Provenance: each value below was estimated by a machine-learned model emulating the named method, and none was calculated or measured. Some random noise has been added.

System: AlN with an extra Co atom between lattice sites sitting right next to the As-on-N substitution; functional: ML-HSE06; pair binding strength (energy by which the neutral pair lies below its separate neutral constituents): 1.24 eV.
System: HfSiO4 with substitutional Pd on the Hf site sitting right next to Cl occupying one O site; functional: ML-HSE06; pair binding energy (energy of the isolated neutral defects minus that of the neutral pair): 6.6 eV.
We report the ML-HSE06 pair binding strength (energy by which the neutral pair lies below its separate neutral constituents) for a complex of F occupying one P site and Cr at an interstitial site at nearest-neighbour separation in GaP as 2.2 eV.
If ML-HSE06 is used for an extra Cl atom between lattice sites and an extra N atom between lattice sites in adjacent positions in the rock-salt MgO lattice, the resulting complex binding energy (sum of the two neutral formation energies minus that of the neutral pair) is about 1.93 eV.
The ML-HSE06 functional places the pair binding energy (energy of the isolated neutral defects minus that of the neutral pair) for Au at an interstitial site and interstitial Pt side by side in zinc-blende BAs at about 2.30 eV.
The short answer is that the ML-HSE06 association energy (energy released on pairing, with all species neutral) for Fe at an interstitial site next to an interstitial F atom in ZnS (F-43m) is 3.30 eV.
In ML-HSE06, the neutral-pair binding energy (positive when the pair is more stable than its separate neutral parts) associated with an interstitial Hf atom and a single Na interstitial in adjacent positions in the rutile GeO2 lattice is 0.5 eV.
Modelling Re at a site normally held by Si and F on the C sublattice on neighbouring sites in 3C-SiC (remark: all defects neutral) with ML-HSE06, one finds that the pairwise binding energy is about 2.2 eV.
With the ML-HSE06 functional, the pair binding energy (neutral charge states, negative if unbound) for a complex of a vacancy left by a missing W atom and As on the S sublattice at nearest-neighbour separation in bulk 2H-WS2 works out to about 0.69 eV.
The ML-HSE06 data give the binding energy (drop in energy from two distant neutral defects to one neutral pair) for an extra Sc atom between lattice sites next to Ta on the Ga sublattice in GaSb as 1.0 eV.
The ML-HSE06 data give the binding energy (separated minus paired, all defects neutral) for a complex of a single H atom replacing S and the Pd_i defect at nearest-neighbour separation in bulk 2H-MoS2 as about 1.48 eV.
System: the Fe_i defect directly beside substitutional Ga on the In site in In2O3; functional: ML-HSE06; neutral complex binding energy: 0.9 eV.
Within the ML-HSE06 approximation, the defect binding energy (pair and separate parts all uncharged, positive means bound) for the 1NN complex of an extra vanadium atom between lattice sites with a single Ti interstitial in BN (F-43m) takes the value about 3.55 eV.
